Rough figures, taken from calculations and perturbed at random

crystal, symmetry, system, theory, remark, result
wurtzite GaN, -, interstitial nitrogen beside a Si_Ga substitution, approximate HSE06, -, equilibrium binding energy at the valence band's top -0.82 eV
monoclinic HfO2, P21/c, first-neighbour pair formed by Si substituting for Hf and one La atom in place of a host Hf atom, approximate HSE06, -, binding energy of the complex formed via La_Hf(-1) + Si_Hf(0) → La_Hf–Si_Hf(-1) 0.86 eV
α-quartz SiO2, -, Hf_Si-Cu_i pair, approximate HSE06, -, thermodynamic charge transition level (+2/+1) from the valence band 1.33 eV
beta-Ga2O3, C2/m, substitutional Mg on the Ga sublattice next to interstitial H, approximate HSE06, -, neutral complex dissociation energy 3.54 eV
alpha-quartz GeO2, P3121, substitutional F on the O sublattice next to N on the O site, approximate HSE06, F_O–N_O(+1) has rearranged away from the named sites; F_O–N_O(0) has rearranged away from the named sites, ε(+1/0) referenced to the valence band edge 0.91 eV
SiC, F-43m, "As migration by the vacancy mechanism, 3C, on Si's site, paired with a vacancy of Si, charge +1", approximate HSE06, "In r2SCAN the search met a form with two or more host atoms on other elements' sites, 2.7 eV under the path's top; The program warned of excitonic_instability at the lowest form or on the highest hop, so an electronic state may not be the lowest; At the highest saddle the closed shell isn't the lowest electronic state; If the spin changes on the way, to 2 unpaired electrons, the barrier in r2SCAN could be as low as 5.59 eV; If the spin changes on the way, to 2 unpaired electrons, the barrier in HSE06 could be as low as 6.25 eV", long-range migration barrier (in all three dimensions) 7.11 eV
LiTaO3, R3c, "interstitial La atom, q = +3, rhombohedral", approximate HSE06, -, migration enthalpy (within the (0 0 1) plane) 4.64 eV
cubic BN, -, "+1 state of diffusing Co interstitials, unpaired electrons: 2", approximate r2SCAN, -, hopping barrier for long-range diffusion (in all three dimensions) 1.05 eV
bixbyite In2O3, Ia-3, complex of the O_i defect and Sn occupying one In site at nearest-neighbour separation, approximate HSE06, -, neutral complex dissociation energy 1.15 eV
bulk 2H-WS2, -, K on interstitial sites with charge +1, approximate r2SCAN, "r2SCAN's barrier changed by -0.36 eV from the smaller supercell to the larger, so it may not be converged in the cell's size", migration barrier (within the (0 0 1) plane) 1.74 eV
MoS2, P63/mmc, "Cr migration by the interstitial mechanism, bulk 2H, charge +1, unpaired electrons: 5", approximate r2SCAN, -, migration barrier (within the (0 0 1) plane) 0.75 eV
α-Al2O3, -, Zr at a site normally held by Al with La substituting for Al as its nearest neighbour, approximate HSE06, -, energy released by the reaction La_Al(+1) + Zr_Al(+1) → La_Al–Zr_Al(+2) 0.17 eV
HfZrO4, Pc, "1NN complex of Ta at a site normally held by Hf with the Mg_Hf substitutional defect, an ordered alloy", approximate HSE06, the host may rearrange around Mg_Hf–Ta_Hf(+1); the host may rearrange around Mg_Hf(0), binding energy of the complex formed via Mg_Hf(0) + Ta_Hf(+1) → Mg_Hf–Ta_Hf(+1) 0.04 eV
silicon, -, one Zn atom in place of a host Si atom immediately neighbouring an extra C atom between lattice sites, approximate HSE06, Zn_Si–C_i can rearrange into a lower defect, CBM-referenced depth of ε(-1/-2) 0.43 eV
ZnTe, F-43m, first-neighbour pair formed by the Zn vacancy and the N_Te substitutional defect, approximate HSE06, N_Te–v_Zn can rearrange into a lower defect, binding energy of the -3 complex -0.77 eV
β-Si3N4, -, substitutional Al on the Si site next to O at an interstitial site, approximate HSE06, the host may rearrange around Al_Si–O_i(-3), -1/-3 level below the conduction band minimum 2.54 eV
wurtzite AlN, -, Ga_Al-O_N complex, approximate HSE06, -, binding energy of the pair in charge state +1 -0.44 eV
sinoite (Si2N2O), -, V_N vacancy paired with a vacancy on the silicon site, approximate HSE06, v_N–v_Si(-1) can rearrange into a lower defect; v_N–v_Si(-2) can rearrange into a lower defect; v_N–v_Si can rearrange into a lower defect, thermodynamic -1/-2 level above the valence band 3.12 eV
germanium, -, C on Ge's site next to P on Ge's site, approximate HSE06, -, neutral binding energy -0.4 eV
cubic Y2O3, Ia-3, single H interstitial immediately neighbouring Hf on the Y sublattice, approximate HSE06, -, stabilization energy of the pair in Hf_Y(+1) + H_i(-1) → Hf_Y–H_i(0) 0.54 eV
InGaZnO4, P2/m, "nearest-neighbor pair of tungsten at an indium site and fluorine at an oxygen site, an ordered alloy", approximate HSE06, F_O–W_In(+4) may not be converged; W_In(+3) may not be converged, binding energy associated with F_O(+1) + W_In(+3) → F_O–W_In(+4) -0.57 eV
Nb, Im-3m, "Nb-site Sn with an adjacent Nb vacancy, bcc", approximate r2SCAN, -, migration barrier (in all three dimensions) 0.82 eV
C, Fd-3m, complex of one Sn atom in place of a host C atom and As on the C sublattice at nearest-neighbour separation, approximate HSE06, As_C–Sn_C(0) may not be converged, binding energy for all-neutral constituents -2.59 eV
zinc-blende InP, F-43m, Se on the P sublattice as a nearest neighbour of a single P vacancy, approximate HSE06, the host may rearrange around Se_P–v_P(0), depth of the +2/0 level below the CBM 0.39 eV